Crystal	Space group	Theory	Remark	Result
Ti7As	Im-3m	ML-r²SCAN	-	estimated E$_{gap}$ 0.0 eV
CuAl$_{2}$ (101)/HfSiO$_{4}$ (100)	-	ML-r2SCAN+rVV10	this method failed a lab check	interfacial work of separation 0.9 J m⁻²